Estimates for ideal, clean interfaces

At the surrogate r2SCAN+rVV10 level, OsAl$_{2}$ (001) with a CaTi$_{2}$O$_{4}$ (001) overlayer (remark: this method failed a lab check: work of separation) shows a W$_{sep}$ of 2.1 J/m2. According to surrogate r2SCAN+rVV10, Lu$_{2}$Ti$_{2}$O$_{7}$ (110) with a P$_{2}$O$_{5}$ (100) overlayer has a W$_{sep}$ of 0.38 J/m2. At the surrogate r2SCAN+rVV10 level, PtS$_{2}$ (0001) with an YNiSb (100) overlayer shows a W$_{sep}$ of 1.27 J/m2. According to surrogate r2SCAN+rVV10, LaNi$_{2}$ (111) with a V$_{2}$C (010) overlayer has a W$_{sep}$ of 3.35 J/m2. According to surrogate r2SCAN+rVV10, LaCuOSe (100) with a RbTbS$_{2}$ (10$\bar{1}$4) overlayer has a W$_{sep}$ of 0.99 J/m2. According to surrogate r2SCAN+rVV10, Pb (001)/cubic perovskite-structured KMgF$_{3}$ (110) (remark: this method failed a lab check: a work of adhesion's change between two substrates) has a W$_{sep}$ of 0.31 J/m2. According to surrogate r2SCAN+rVV10, F-43m CuCl(110) on Immm CsS(101) has a W$_{sep}$ of 0.31 J/m2. At the surrogate r2SCAN+rVV10 level, Fm-3m PtSn2(110) on P42/mnm MgSb2O6(001) (remark: this method failed a lab check: work of separation) shows a W$_{sep}$ of 1.42 J/m2. According to surrogate r2SCAN+rVV10, CaAgAs (10$\bar{1}$0) with a fcc Co (100) overlayer (remark: this method failed a lab check: work of separation) has a W$_{sep}$ of 2.49 J/m2. At the surrogate r2SCAN+rVV10 level, InBr (010) with a hexagonal Co (10$\bar{1}$0) overlayer (remark: this method failed a lab check: work of separation) shows a W$_{sep}$ of 1.05 J/m2. At the surrogate r2SCAN+rVV10 level, I4/mmm TiGa3(001) on Fd-3m ZrW2(110) shows a W$_{sep}$ of 4.02 J/m2. According to surrogate r2SCAN+rVV10, V$_{3}$Ge (110) with a Hf$_{5}$Al$_{3}$N (10$\bar{1}$0) overlayer has a W$_{sep}$ of 4.26 J/m2. At the surrogate r2SCAN+rVV10 level, PbTe (110) with a BeSe (110) overlayer shows a W$_{sep}$ of 0.34 J/m2. At the surrogate r2SCAN+rVV10 level, AlTaO$_{4}$ (010) with a Pd (111) overlayer (remark: this method failed a lab check: work of separation) shows a W$_{sep}$ of 1.3 J/m2. According to surrogate r2SCAN+rVV10, Pm-3m TiRu(111) on R-3m CaUO4(01-12) (remark: this method failed a lab check: work of separation) has a W$_{sep}$ of 2.52 J/m2. According to surrogate r2SCAN+rVV10, cubic La (100) with an Ir$_{2}$Si (010) overlayer has a W$_{sep}$ of 3.72 J/m2. At the surrogate r2SCAN+rVV10 level, Nb$_{6}$C$_{5}$ (11$\bar{1}$) with an YAg (110) overlayer shows a W$_{sep}$ of 3.43 J/m2. At the surrogate r2SCAN+rVV10 level, rhombohedral BaTiO$_{3}$ (11$\bar{2}$0) with a ZnGa$_{2}$Te$_{4}$ (100) overlayer shows a W$_{sep}$ of 0.24 J/m2. According to surrogate r2SCAN+rVV10, Cu$_{2}$ZnGeSe$_{4}$ (101) with a Cu$_{3}$Al (100) overlayer (remark: this method failed a lab check: work of separation) has a W$_{sep}$ of 1.53 J/m2. At the surrogate r2SCAN+rVV10 level, tetragonal PbTiO$_{3}$ (100) with an InS (100) overlayer shows a W$_{sep}$ of 0.65 J/m2. According to surrogate r2SCAN+rVV10, Ni$_{3}$P (110) with a HoHg (110) overlayer has a W$_{sep}$ of 2.69 J/m2. At the surrogate r2SCAN+rVV10 level, Fd-3m YNi2(110) on Pm-3m ZrRh3(111) shows a W$_{sep}$ of 4.16 J/m2. At the surrogate r2SCAN+rVV10 level, cubic PbTiO$_{3}$ (100) with a Pd$_{13}$Te$_{3}$ (100) overlayer (remark: this method failed a lab check: work of separation) shows a W$_{sep}$ of 1.27 J/m2. At the surrogate r2SCAN+rVV10 level, Mo$_{5}$Ge$_{3}$ (100) with a TiC (100) overlayer shows a W$_{sep}$ of 1.91 J/m2.